- Rb2O [Fm-3m]: ML-r²SCAN0 (remark: without LO-TO splitting) highest optical phonon frequency at Γ 200 cm^-1
- In2YN3 [I4/m]: ML-r²SCAN (remark: without LO-TO splitting) highest optical phonon frequency at Γ 640 cm^-1
- KLi2Be2Si2AgS8 [I-4m2]: ML-r²SCAN (remark: without LO-TO splitting) highest optical phonon frequency at Γ 622 cm^-1
- CaB2PdO6 [R3]: ML-r²SCAN (remark: without LO-TO splitting) highest optical phonon frequency at Γ 1274 cm^-1
- Ge4SeTe3 [P-1]: ML-r²SCAN+rVV10 (remark: without LO-TO splitting) highest optical phonon frequency at Γ 196 cm^-1
- HgS [Pa-3]: ML-HSE (remark: without LO-TO splitting) highest optical phonon frequency at Γ 291 cm^-1
- güggenite (Cu2MgO3): ML-r²SCAN+U+rVV10 (remark: without LO-TO splitting) highest optical phonon frequency at Γ 603 cm^-1
- ZrK2Se3 [Cmcm]: ML-r²SCAN (remark: without LO-TO splitting) highest optical phonon frequency at Γ 290 cm^-1
- RaCeO3 [R-3c]: ML-r²SCANh (remark: without LO-TO splitting) highest optical phonon frequency at Γ 650 cm^-1
- E-type Gd2Si2O7 [Pnma]: ML-GGA-PBEsol (remark: without LO-TO splitting) highest optical phonon frequency at Γ 1041 cm^-1
- Cu2CdSnTe3Se [Cm]: ML-r²SCAN+rVV10 (remark: without LO-TO splitting) highest optical phonon frequency at Γ 211 cm^-1
- Ti2Ac2Ge2O11 [Cm]: ML-r²SCAN (remark: without LO-TO splitting) highest optical phonon frequency at Γ 825 cm^-1
- Ta3LaO6 [P6322]: ML-r²SCAN (remark: without LO-TO splitting) highest optical phonon frequency at Γ 689 cm^-1
- WGd2O6 [P2/c]: ML-r²SCAN (remark: without LO-TO splitting) highest optical phonon frequency at Γ 848 cm^-1
- LiS2 [Pnnm]: ML-r²SCAN (remark: without LO-TO splitting) highest optical phonon frequency at Γ 528 cm^-1
- MgZr3 [P4/mmm]: ML-r²SCAN (remark: without LO-TO splitting) highest optical phonon frequency at Γ 231 cm^-1